Estimates from a network trained on simulations for possibly hypothetical materials.

GaP₀.₉₃₇₅As₀.₀₆₂₅/In₀.₁₂₅Al₀.₇₅Ga₀.₁₂₅As₀.₄₃₇₅Sb₀.₅₆₂₅ heterostructure, (001) orientation, at the in-plane lattice constant of InP / ML-HSE06 + SOC (remark: this method failed a lab check) / CBO (In₀.₁₂₅Al₀.₇₅Ga₀.₁₂₅As₀.₄₃₇₅Sb₀.₅₆₂₅ relative to GaAs₀.₀₆₂₅P₀.₉₃₇₅) 0.65 eV